Neither calculated nor measured, every value below is a machine-learned model's estimate of what the named method would find. Some random noise has been added.

Question: For a complex of a Cr substitutional and a Hf substitutional in diamond cubic Si, what is the binding energy (positive if they attract) (between neutral defects) in surrogate HSE? Answer: about 2.10 eV.
The surrogate r²SCAN functional places the best-site segregation energy for antimony on a host lattice site at an interface site in the HfIr$_{3}$ (relaxed from COD 1522740)/SiGe (110) stack (remark: an idealized interface) at -0.8 eV.
The short answer is that the surrogate r2SCAN+rVV10 relaxed film-substrate work of separation for Ag (111) on ζ-Fe2N-type W$_{2}$C (111) with fluorine impurities at 7.1e14 cm⁻² between them (remark: this method has passed no lab check, and failed one on pairs that react) is 0.8 J/m2.
With exchange and correlation described by surrogate r²SCAN, the energy of segregation (dopant at the optimal interface site minus dopant in the semiconductor) for the nitrogen interstitial in the interfacial region of CoSi$_{2}$/Ge (111) (remark: an idealized interface) is -1.4 eV.
The short answer is that the surrogate HSE complex binding energy (positive means attraction) for neutral defects for a pair made of chromium at an interstitial site and niobium at an interstitial site in zircon-type ZrSiO4 is 1.2 eV.
